Machine-learning estimates, not calculations

{"formula": "wurtzite AlN", "sg": "P63mc", "case": "Sc on Al's site next to Zr on Al's site", "xc": "ML-estimated DFT-HSE06", "binding energy (positive if bound) for (Sc_{Al}-Zr_{Al})^0 formed from Sc_{Al}^0 + Zr_{Al}^0 [eV]": 0.35}
{"formula": "molybdenite (MoS2)", "sg": "P63/mmc, #194", "case": "substitutional Si impurity at the Mo site neighboring a vacant Mo site", "xc": "estimated DFT-HSE06", "binding energy (positive if bound) for (Si_{Mo}-Va_{Mo})^-1 formed from Si_{Mo}^0 + Va_{Mo}^-1 [eV]": 1.18}
{"formula": "alpha-quartz SiO2", "sg": "P3221, #154", "case": "substitutional Ag impurity at the Si site neighboring an interstitial Cr atom", "xc": "surrogate DFT-HSE06", "binding energy (positive if bound) for neutral defects [eV]": 7.04}
{"formula": "cubic Sc2O3", "case": "substitutional As impurity at the O site neighboring a substitutional Zn impurity at the Sc site", "xc": "ML-estimated DFT-HSE06", "binding energy (positive if bound) for neutral defects [eV]": 3.04}
{"formula": "InGaZnO4", "sg": "P2/m", "case": "Sc on Ga's site next to a vacancy of O, an ordered alloy", "xc": "ML-predicted DFT-HSE06", "binding energy (positive if bound) for E_F = E_v + E_g/2 [eV]": -0.1}
{"formula": "zinc-blende GaAs", "case": "substitutional In impurity at the Ga site neighboring an interstitial N atom", "xc": "surrogate DFT-HSE06", "binding energy (positive if bound) for neutral defects [eV]": 0.09}
{"formula": "wurtzite GaN", "case": "Ga-on-N antisite defect neighboring an interstitial O atom", "xc": "ML-predicted DFT-HSE06", "binding energy (positive if bound) for (Ga_{N}-O_{i})^+2 formed from Ga_{N}^+2 + O_{i}^0 [eV]": 2.37}
{"formula": "alpha-SnO", "sg": "P4/nmm", "case": "Ga on Sn's site next to Zr on Sn's site", "xc": "surrogate DFT-HSE06", "binding energy (positive if bound) for (Ga_{Sn}-Zr_{Sn})^0 formed from Ga_{Sn}^0 + Zr_{Sn}^0 [eV]": 0.04}
{"formula": "theta-Al2O3", "sg": "C2/m", "case": "Zr on Al's site next to interstitial F", "xc": "surrogate DFT-HSE06", "binding energy (positive if bound) for (Zr_{Al}-F_{i})^0 formed from Zr_{Al}^+1 + F_{i}^-1 [eV]": 1.29}
{"formula": "rutile TiO2", "sg": "P42/mnm", "case": "Ga on Ti's site next to Si on O's site", "xc": "ML-predicted DFT-HSE06", "binding energy (positive if bound) for neutral defects [eV]": 2.78}
{"formula": "monoclinic HfO2", "sg": "P21/c, #14", "case": "substitutional In impurity at the Hf site neighboring the O self-interstitial", "xc": "ML-estimated DFT-HSE06", "binding energy (positive if bound) for (In_{Hf}-O_{i})^-3 formed from In_{Hf}^-1 + O_{i}^-2 [eV]": -0.25}
{"formula": "β-Ga2O3", "sg": "C2/m, #12", "case": "substitutional Li impurity at the Ga site neighboring an interstitial N atom", "xc": "surrogate DFT-HSE06", "binding energy (positive if bound) for (Li_{Ga}-N_{i})^+3 formed from Li_{Ga}^+1 + N_{i}^+2 [eV]": 1.81}
{"formula": "wurtzite ZnO", "sg": "P63mc, #186", "case": "vacant Zn site neighboring an interstitial vanadium atom", "xc": "ML-predicted DFT-HSE06", "binding energy (positive if bound) for n-type limit, E_F = E_c [eV]": 3.38}
{"formula": "Cu2O", "sg": "Pn-3m, #224", "case": "substitutional Cl impurity at the O site neighboring a substitutional F impurity at the O site", "xc": "ML-DFT-HSE06", "binding energy (positive if bound) for (Cl_{O}-F_{O})^0 formed from Cl_{O}^+1 + F_{O}^-1 [eV]": 0.6}
{"formula": "ordered Hf0.5Zr0.5O2", "sg": "Pc, #7", "case": "substitutional La impurity at the Zr site neighboring a substitutional Zn impurity at the Zr site, ordered alloy", "xc": "estimated DFT-HSE06", "binding energy (positive if bound) for neutral defects [eV]": 1.14}
{"formula": "β-Si3N4", "sg": "P63/m, #176", "case": "substitutional Ca impurity at the Si site neighboring a substitutional Zr impurity at the Si site", "xc": "ML-DFT-HSE06", "binding energy (positive if bound) for (Ca_{Si}-Zr_{Si})^-1 formed from Ca_{Si}^-1 + Zr_{Si}^0 [eV]": 0.3}
{"formula": "4H-SiC", "case": "substitutional Re impurity at the C site neighboring an interstitial F atom", "xc": "ML-predicted DFT-HSE06", "binding energy (positive if bound) for (Re_{C}-F_{i})^-1 formed from Re_{C}^0 + F_{i}^-1 [eV]": 0.92}
{"formula": "tetragonal SrTiO3", "sg": "I4/mcm", "case": "Na on Ti's site next to interstitial N", "xc": "estimated DFT-HSE06", "binding energy (positive if bound) for (Na_{Ti}-N_{i})^-3 formed from Na_{Ti}^-3 + N_{i}^0 [eV]": 0.28}
{"formula": "diamond cubic Si", "sg": "Fd-3m", "case": "Sb on Si's site next to interstitial Mn", "xc": "ML-DFT-HSE06", "binding energy (positive if bound) for (Sb_{Si}-Mn_{i})^+1 formed from Sb_{Si}^+1 + Mn_{i}^0 [eV]": 0.07}
{"formula": "sphalerite-type CdTe", "case": "substitutional F impurity at the Te site neighboring a substitutional In impurity at the Cd site", "xc": "ML-predicted DFT-HSE06", "binding energy (positive if bound) for neutral defects [eV]": 0.85}
{"formula": "ceria (CeO2)", "sg": "Fm-3m, #225", "case": "substitutional Cl impurity at the O site neighboring a substitutional Ta impurity at the Ce site", "xc": "ML-predicted DFT-HSE06", "binding energy (positive if bound) for (Cl_{O}-Ta_{Ce})^+2 formed from Cl_{O}^+1 + Ta_{Ce}^+1 [eV]": 0.46}
{"formula": "rutile GeO2", "case": "substitutional C impurity at the O site neighboring a substitutional Hf impurity at the Ge site", "xc": "ML-predicted DFT-HSE06", "binding energy (positive if bound) for neutral defects [eV]": -0.32}
{"formula": "cubic BN", "case": "substitutional Y impurity at the B site neighboring a vacant N site", "xc": "ML-DFT-HSE06", "binding energy (positive if bound) for (Y_{B}-Va_{N})^-1 formed from Y_{B}^0 + Va_{N}^-1 [eV]": 4.3}
{"formula": "zinc-blende BAs", "case": "substitutional Ba impurity at the B site neighboring a substitutional Ti impurity at the B site", "xc": "ML-DFT-HSE06", "binding energy (positive if bound) for neutral defects [eV]": 0.78}
{"formula": "zinc-blende GaP", "sg": "F-43m", "case": "Ge on Ga's site next to interstitial vanadium (V, which isn't a vacancy)", "xc": "ML-predicted DFT-HSE06", "binding energy (positive if bound) for p-type limit, E_F = E_v [eV]": -0.78}
{"formula": "zinc-blende SiGe", "sg": "F-43m", "case": "C on Si's site next to interstitial Be, an ordered alloy", "xc": "ML-estimated DFT-HSE06", "binding energy (positive if bound) for (C_{Si}-Be_{i})^+1 formed from C_{Si}^0 + Be_{i}^+1 [eV]": 0.65}
{"formula": "Si2N2O", "sg": "Cmc21, #36", "case": "substitutional Cl impurity at the N site neighboring a substitutional Zr impurity at the Si site", "xc": "ML-DFT-HSE06", "binding energy (positive if bound) for (Cl_{N}-Zr_{Si})^0 formed from Cl_{N}^0 + Zr_{Si}^0 [eV]": 0.99}
{"formula": "monoclinic ZrO2", "sg": "P21/c, #14", "case": "substitutional Si impurity at the Zr site neighboring an interstitial Li atom", "xc": "surrogate DFT-HSE06", "binding energy (positive if bound) for neutral defects [eV]": 1.3}
{"formula": "zinc-blende ZnS", "sg": "F-43m, #216", "case": "vacant Zn site neighboring an interstitial C atom", "xc": "ML-predicted DFT-HSE06", "binding energy (positive if bound) for (Va_{Zn}-C_{i})^0 formed from Va_{Zn}^-2 + C_{i}^+2 [eV]": 3.91}
{"formula": "cubic CaF2", "case": "substitutional Nb impurity at the Ca site neighboring a substitutional Si impurity at the Ca site", "xc": "surrogate DFT-HSE06", "binding energy (positive if bound) for (Nb_{Ca}-Si_{Ca})^-2 formed from Nb_{Ca}^0 + Si_{Ca}^-2 [eV]": 1.53}